Approximate values from a learned model for real and hypothetical materials

monolayer MoSi2N4 on RuO2(110) | ML-r²SCAN+rVV10 | ideal work of separation (unrelaxed) 0.39 J/m^2
monolayer PtSe2 on Cd(10-10) | ML-r²SCAN+rVV10 | ideal work of separation (unrelaxed) 0.50 J/m^2
1L α-In2Se3 (tetrahedral In down) in contact with NbSe2 | ML-r²SCAN+rVV10 | ideal work of separation (unrelaxed) 0.24 J/m^2
monolayer MoSSe (S side down) on Ti(10-10) | ML-r²SCAN+rVV10 | ideal work of separation (unrelaxed) 4.58 J/m^2
1L MoSSe (Se side down) in contact with TiN (110) | ML-r²SCAN+rVV10 | ideal work of separation (unrelaxed) 1.11 J/m^2
1L PdS2 in contact with graphite | ML-r²SCAN+rVV10 | ideal work of separation (unrelaxed) 0.31 J/m^2
monolayer BiOBr on Cd(10-10) | ML-r²SCAN+rVV10 | ideal work of separation (unrelaxed) 0.28 J/m^2
monolayer SnSe2 on RhTe2 | ML-r²SCAN+rVV10 | ideal work of separation (unrelaxed) 0.33 J/m^2
1L SnS2 in contact with VN (100) | ML-r²SCAN+rVV10 | ideal work of separation (unrelaxed) 0.86 J/m^2
1L GaS in contact with Pd (100) | ML-r²SCAN+rVV10 | ideal work of separation (unrelaxed) 1.33 J/m^2
monolayer α-In2Se3 (tetrahedral In down) on Re(10-10) | ML-r²SCAN+rVV10 | ideal work of separation (unrelaxed) 4.63 J/m^2
1L SnSe in contact with HfSiS | ML-r²SCAN+rVV10 | ideal work of separation (unrelaxed) 0.38 J/m^2